Surrogate-model predictions

We ran surrogate HSE06 hybrid DFT on the vacancy-tungsten pair (VGe–WGe) in rutile germanium oxide and found that its binding energy (positive if they attract) (W_Ge(+2) + v_Ge(-3) → W_Ge–v_Ge(-1)) is 3.61 eV.
When the strontium–vacancy pair moving on the zinc sublattice in wurtzite zinc monoxide (q=-2) is calculated with ML-predicted r2SCAN meta-GGA, the migration barrier is 1.62 eV.
When Fe migration by the vacancy mechanism in Al2O3 (R-3c) (corundum, on Al's site, paired with a vacancy of Al, charge -1) is calculated with ML-estimated r2SCAN meta-GGA, the migration barrier is 2.71 eV.
We ran ML-estimated HSE06 hybrid DFT on interstitial zinc (Zn_{i}) diffusion in ordered zinc-blende Si0.5Ge0.5 (q=+1) and found that its migration barrier is 0.52 eV.
We ran surrogate HSE06 hybrid DFT on Be on In's site next to Ge on In's site in zinc-blende InP (F-43m) and found that its binding energy (positive if they attract) (Be_In(-1) + Ge_In(+1) → Be_In–Ge_In(0)) is 0.23 eV.
When interstitial iron (Fe_{i}) diffusion in rutile tin(IV) oxide (q=+4) is calculated with ML-predicted r2SCAN meta-GGA, the migration barrier is 1.3 eV.
When the nitrogen-manganese pair (N_{i}–Mn_{Ga}) in β-gallia (C2/m) is calculated with ML-predicted HSE06 hybrid DFT (remark: shallow levels aren't counted), the transition level above valence band (0/-1) is 2.75 eV.
We ran ML-HSE06 hybrid DFT on Al on W's site next to Sb on W's site in 2H-WS2 (P63/mmc) (remark: shallow levels aren't counted) and found that its transition level above valence band (-1/-2) is 0.3 eV.
When Pt migration by the interstitial mechanism in ZrO2 (P42/nmc) (tetragonal, charge 0) is calculated with surrogate r2SCAN meta-GGA, the migration barrier is 1.5 eV.
We ran surrogate HSE06 hybrid DFT on the tellurium-lanthanum pair (TeO–LaHf) in monoclinic hafnium dioxide and found that its binding energy (positive if they attract) (La_Hf(-1) + Te_O(+2) → La_Hf–Te_O(+1)) is 1.19 eV.
When the yttrium-lanthanum pair (YGa–LaGa) in wurtzite gallium mononitride (P63mc) is calculated with ML-predicted HSE06 hybrid DFT, the binding energy (positive if they attract) (between neutral defects) is -0.05 eV.
We ran surrogate HSE06 hybrid DFT on the iron-arsenic pair (FeAl–AsN) in wurtzite aluminium nitride and found that its binding energy (positive if they attract) (As_N(+2) + Fe_Al(0) → As_N–Fe_Al(+2)) is 1.22 eV.
When Al on Si's site next to interstitial Mn in β-Si3N4 (P63/m) is calculated with estimated HSE06 hybrid DFT (remark: shallow levels aren't counted), the transition level above valence band (-1/-2) is 5.51 eV.
When interstitial cobalt (Co_{i}) diffusion in 4H-carborundum (q=+1) is calculated with surrogate r2SCAN meta-GGA, the migration barrier is 2.24 eV.
When the cobalt-tin pair (Co_{i}–Sn_{C}) in diamond (carbon) is calculated with ML-predicted HSE06 hybrid DFT, the binding energy (positive if they attract) (between neutral defects) is 0.3 eV.
When the vanadium interstitial complexed with tin on a lattice site in diamond cubic elemental silicon (Fd-3m) is calculated with ML-predicted HSE06 hybrid DFT (remark: shallow levels aren't counted), the transition level above valence band (+2/+1) is 0.4 eV.
We ran ML-estimated HSE06 hybrid DFT on the arsenic-silver pair (AsS–AgZn) in zinc-blende ZnS and found that its binding energy (positive if they attract) (Fermi level at the conduction band's bottom) is -0.55 eV.
When the beryllium-silver pair (BeB–AgB) in zinc-blende boron monoarsenide is calculated with ML-estimated HSE06 hybrid DFT (remark: shallow levels aren't counted), the transition level above valence band (0/-1) is 0.57 eV.
When the phosphorus-beryllium pair (PIn–BeIn) in bixbyite indium sesquioxide is calculated with surrogate HSE06 hybrid DFT, the binding energy (positive if they attract) (Be_In(+1) + P_In(+2) → Be_In–P_In(+3)) is 0.62 eV.
We ran ML-estimated HSE06 hybrid DFT on the sulfur-lanthanum pair (SO–LaZr) in ordered Hf0.5Zr0.5O2 (Pc) (ordered alloy) (remark: shallow levels aren't counted) and found that its transition level above valence band (+5/+3) is 1.22 eV.
We ran surrogate HSE06 hybrid DFT on the lithium-zinc pair (Li_{i}–Zn_{Ge}) in diamond-cubic germanium (Fd-3m) and found that its binding energy (positive if they attract) (Zn_Ge(-2) + Li_i(+1) → Zn_Ge–Li_i(-1)) is 0.71 eV.
When the beryllium-hafnium pair (Be_{i}–Hf_{Ti}) in rutile titanium(IV) oxide is calculated with surrogate HSE06 hybrid DFT (remark: shallow levels aren't counted), the transition level above valence band (+2/+1) is 3.07 eV.
We ran estimated r2SCAN meta-GGA on Mn migration by the interstitial mechanism in LaAlO3 (R-3c) (rhombohedral, charge +2) and found that its migration barrier is 1.45 eV.
We ran estimated HSE06 hybrid DFT on the carbon-selenium pair (C_{i}–Se_{N}) in h-boron nitride and found that its binding energy (positive if they attract) (Se_N(+1) + C_i(+1) → Se_N–C_i(+2)) is -1.15 eV.
When Ca on Sc's site next to N on O's site in cubic Sc2O3 (Ia-3) is calculated with estimated HSE06 hybrid DFT, the binding energy (positive if they attract) (Ca_Sc(-1) + N_O(+1) → Ca_Sc–N_O(0)) is 0.49 eV.
When the silicon-boron pair (SiSb–BGa) in zinc-blende gallium(III) antimonide is calculated with surrogate HSE06 hybrid DFT, the binding energy (positive if they attract) (B_Ga(0) + Si_Sb(-1) → B_Ga–Si_Sb(-1)) is -0.13 eV.
When the niobium-carbon pair (NbSi–CO) in sinoite (disilicon dinitride oxide) is calculated with ML-predicted HSE06 hybrid DFT, the binding energy (positive if they attract) (C_O(-1) + Nb_Si(+1) → C_O–Nb_Si(0)) is 1.67 eV.
We ran estimated HSE06 hybrid DFT on Ag on Zn's site next to Na on Zn's site in InGaZnO4 (P2/m) (an ordered alloy) and found that its binding energy (positive if they attract) (Ag_Zn(0) + Na_Zn(0) → Ag_Zn–Na_Zn(0)) is 0.36 eV.
We ran estimated HSE06 hybrid DFT on the yttrium-silicon pair (YGa–SiAs) in zinc-blende gallium monoarsenide (F-43m) and found that its binding energy (positive if they attract) (between neutral defects) is 0.13 eV.
When interstitial palladium (Pd_{i}) diffusion in rhombohedral yttrium oxide fluoride (q=0) is calculated with ML-estimated HSE06 hybrid DFT, the migration barrier is 1.18 eV.
We ran estimated r2SCAN meta-GGA on Be migration by the interstitial mechanism in CaF2 (Fm-3m) (fluorite-type, charge +2) and found that its migration barrier is 0.96 eV.
When the tellurium-scandium pair (TeO–ScSi) in hafnon (hafnium(IV) silicate) is calculated with estimated HSE06 hybrid DFT (remark: shallow levels aren't counted), the transition level above valence band (+3/+2) is 1.29 eV.